C12H8O2N4 (#12) / ML-r2SCAN+rVV10 shifted to the HSE06 gap / refractive index nc at 589 nm: 1.98
potassium mercury fluoride K2HgF5 (#15) / ML-r2SCAN shifted to the HSE06 gap / refractive index nc at 589 nm: 1.71
Na4Li3Zn4P5 (R-3m) / ML-r2SCAN+rVV10 shifted to the HSE06 gap / refractive index nc at 589 nm: 2.96
cesium osmium oxide Cs4OsO6 (#167) / ML-r2SCAN shifted to the HSE06 gap / refractive index nc at 589 nm: 2.23
olivine-type Ca2GeO4 / ML-r2SCAN+rVV10 shifted to the HSE06 gap / refractive index nc at 589 nm: 1.74
CrGaF6 (R-3) / ML-r2SCAN+U shifted to the HSE06 gap / refractive index nc at 589 nm: 1.54
B7Ba3KO24Si5 (#143) / ML-r2SCAN shifted to the HSE06 gap / refractive index nc at 589 nm: 1.64
potassium manganese selenide K2MnSe2 (#72) / ML-r2SCAN+rVV10 shifted to the HSE06 gap / refractive index nc at 589 nm: 2.20
potassium tin bromide K2Sn5Br12 (#65) / ML-r2SCAN+rVV10 shifted to the HSE06 gap / refractive index nc at 589 nm: 2.44
magnesium zinc antimonide Mg2ZnSb2 (#36) / ML-r2SCAN+rVV10 shifted to the HSE06 gap / refractive index nc at 589 nm: 5.00
nickel cobalt niobium oxide Ni2CoNbO6 (#146) / ML-r2SCAN+U shifted to the HSE06 gap / refractive index nc at 589 nm: 2.42
Br4Cl2Cs2Pu (#139) / ML-r2SCAN+rVV10 shifted to the HSE06 gap / refractive index nc at 589 nm: 1.87
GeNa2Rb2S4 (#15) / ML-r2SCAN+rVV10 shifted to the HSE06 gap / refractive index nc at 589 nm: 1.97
PS10Ti2 (#18) / ML-r2SCAN+rVV10 shifted to the HSE06 gap / refractive index nc at 589 nm: 2.66
GaHKSb (#156) / ML-r2SCAN shifted to the HSE06 gap / refractive index nc at 589 nm: 2.52
Fe3O24P6VZn2 (#146) / ML-r2SCAN+U shifted to the HSE06 gap / refractive index nc at 589 nm: 2.02